Surrogate-model predictions

{"formula": "zinc-blende gallium antimonide", "sg": "F-43m", "case": "Va_Sb–Ge_Ga complex", "xc": "surrogate HSE06", "E_bind (positive = bound) for Ge_Ga^{1+} + Va_Sb^{1+} ⇌ (Ge_Ga–Va_Sb)^{2+} [eV]": 0.28}
{"formula": "zinc-blende ZnS", "sg": "F-43m", "case": "C on Zn's site next to interstitial Na", "xc": "ML-HSE06", "E_bind (positive = bound) for C_Zn^{2+} + Na_i^{1+} ⇌ (C_Zn–Na_i)^{3+} [eV]": -0.57}
{"formula": "HfO2", "sg": "Pca21", "case": "Lu on Hf's site next to a vacancy of Hf", "xc": "surrogate HSE06", "E_bind (positive = bound) for neutral defects [eV]": 0.83}
{"formula": "HZO (HfZrO4)", "sg": "Pc", "case": "Va_Hf–S_O complex, chemically ordered alloy", "xc": "estimated HSE06", "E_bind (positive = bound) for S_O^{2+} + Va_Hf^{0} ⇌ (S_O–Va_Hf)^{2+} [eV]": 6.53}
{"formula": "2H-WSe2", "sg": "P63/mmc", "case": "Al on W's site next to interstitial Na", "xc": "ML-estimated HSE06", "E_bind (positive = bound) for Al_W^{2-} + Na_i^{1+} ⇌ (Al_W–Na_i)^{1-} [eV]": 0.9}
{"formula": "IGZO (InGaZnO4)", "sg": "P2/m", "case": "O_i–Ta_Ga complex, chemically ordered alloy", "xc": "surrogate HSE06", "E_bind (positive = bound) for Ta_Ga^{2+} + O_i^{2-} ⇌ (Ta_Ga–O_i)^{0} [eV]": 2.24}
{"formula": "SnO", "sg": "P4/nmm", "case": "S migration by the vacancy mechanism, tetragonal, on O's site, paired with a vacancy of O, charge +2", "xc": "ML-estimated r²SCAN", "migration barrier [eV]": 1.84}
{"formula": "hexagonal gallium nitride", "case": "interstitial vanadium atom complexed with titanium at the gallium position", "xc": "estimated HSE06", "remark": "shallow levels aren't counted", "trap level E_t − E_v (1+/0) [eV]": 2.72}